Read every value below as a machine-learned estimate of what the stated method would give, not as a calculation or measurement. Some random noise has been added.

At the estimated r2SCAN meta-GGA level, the bulk-to-interface transfer energy (dopant energy at the best interface site minus that in the semiconductor) for a substitutional sulfur atom at the HfN (rock salt)/SiGe (110) interface (remark: an idealized interface) is about -2.9 eV.
Within the estimated HSE06 hybrid DFT approximation, the E_b (neutral pair from neutral constituents, isolated defects minus complex) for the (Fe_Ge–S_Si) defect complex in zinc blende SiGe (an ordered alloy) takes the value about 2.2 eV.
With estimated r2SCAN+rVV10, the interfacial work of separation for a film of Cr (110) on PbWO<sub>4</sub> (101) with 2.8e14 atoms/cm² of hydrogen at the interface (remark: this method failed a lab check: a work of adhesion's change between two substrates) is 0.8 J m-2.
The short answer is that the estimated r2SCAN meta-GGA work of separation after relaxation for Pt (001) bonded to Hf-ended SrHfO<sub>3</sub> (010) with 13.5 atoms/nm² of sulfur in between (remark: not checked against measurements) is 0.1 J m-2.
Q: What is the estimated HSE06 hybrid DFT pair binding energy (neutral defects, positive means attraction) for the (Cd_Ge–F_Ge) defect complex in diamond-cubic germanium (Fd-3m)? A: 2.16 eV.
